Estimated by a model fitted to DFT

We ran ML-predicted r2SCAN+rVV10 on TbZn(100) [Pm-3m]/HfO2(100) [Pca2_1] (remark: this method failed a lab check: work of separation) and found that its work of separation is 2.69 J/m².
When BaO(100) [Fm-3m]/SrMg2As2(0001) [P-3m1] is calculated with ML-predicted r2SCAN+rVV10, the work of separation is 1.01 J/m².
We ran ML-predicted r2SCAN+rVV10 on I4/mmm MoSi2(001) on P4/mmm FePd(101) and found that its work of separation is 3.78 J/m².
When Ru4Si3(001) [Pnma]/Ti2O(0001) [P-3m1] is calculated with ML-predicted r2SCAN+rVV10, the work of separation is 5.22 J/m².
We ran ML-predicted r2SCAN+rVV10 on Nb5Ge3(110) [I4/mcm]/LaMg3(110) [Fm-3m] and found that its work of separation is 2.62 J/m².
We ran ML-predicted r2SCAN+rVV10 on LiGa(111) [Fd-3m]/V3B4(110) [Immm] and found that its work of separation is 2.27 J/m².
We ran ML-predicted r2SCAN+rVV10 on Sb2S3(101) [Pnma]/LiH(100) [Fm-3m] and found that its work of separation is 0.38 J/m².
When Mo5Si3(110) [I4/mcm]/FeP2(010) [Pnnm] is calculated with ML-predicted r2SCAN+rVV10 (remark: this method failed a lab check: work of separation), the work of separation is 3.34 J/m².
We ran ML-predicted r2SCAN+rVV10 on Cu15Si4(100) [I-43d]/Mo5Si3(100) [I4/mcm] and found that its work of separation is 4.1 J/m².
We ran ML-predicted r2SCAN+rVV10 on Pm-3m YB6(110) on P21/m HfTe3(001) and found that its work of separation is 1.3 J/m².
We ran ML-predicted r2SCAN+rVV10 on the Au(001)–V-terminated V3Si(111) (A15 type) interface (remark: this method has passed no lab check, and failed one on pairs that react) and found that its work of separation is 3.59 J/m².
When Sb2Te(0001) [P-3m1]/Nb2GaC(0001) [P6_3/mmc] is calculated with ML-predicted r2SCAN+rVV10, the work of separation is 2.09 J/m².
When TbHg(110) [Pm-3m]/HoTl(111) [Pm-3m] is calculated with ML-predicted r2SCAN+rVV10, the work of separation is 2.08 J/m².
When CaTiO3(001) [Pnma]/Y2O3(110) [Ia-3] is calculated with ML-predicted r2SCAN+rVV10, the work of separation is 1.4 J/m².
We ran ML-predicted r2SCAN+rVV10 on Ta2Ni(110) [I4/mcm]/PtO2(100) [Pnnm] (remark: this method failed a lab check: work of separation) and found that its work of separation is 6.25 J/m².
When Pd2B(101) [Pnnm]/LaB6(111) [Pm-3m] is calculated with ML-predicted r2SCAN+rVV10, the work of separation is 2.1 J/m².
We ran ML-predicted r2SCAN+rVV10 on AcH2(110) [Fm-3m]/RuIn3(101) [P4_2/mnm] (remark: this method failed a lab check: work of separation) and found that its work of separation is 1.78 J/m².
When BaPd(010) [Cmcm]/MgSe2(100) [Pa-3] is calculated with ML-predicted r2SCAN+rVV10 (remark: this method failed a lab check: work of separation), the work of separation is 2.77 J/m².
When Ti2C(100) [Fd-3m]/PdTe(10-10) [P6_3/mmc] is calculated with ML-predicted r2SCAN+rVV10, the work of separation is 2.22 J/m².
We ran ML-predicted r2SCAN+rVV10 on CdS(10-10) [P6_3mc]/Sr4P2O(110) [I4/mmm] and found that its work of separation is 0.87 J/m².
We ran ML-predicted r2SCAN+rVV10 on Cu(100) [Fm-3m]/AgCuS(010) [Cmcm] (remark: this method failed a lab check: work of separation) and found that its work of separation is 2.08 J/m².
We ran ML-predicted r2SCAN+rVV10 on Pd(111) on Ta-ended TaN(0001) (ε-TaN structure) (remark: this method has passed no lab check, and failed one on pairs that react) and found that its work of separation is 5.67 J/m².
We ran ML-predicted r2SCAN+rVV10 on Ir(110) [Fm-3m]/Ta3B2(110) [P4/mbm] and found that its work of separation is 6.01 J/m².
We ran ML-predicted r2SCAN+rVV10 on SrTl(110) [Pm-3m]/NbSi2(10-10) [P6_222] and found that its work of separation is 1.86 J/m².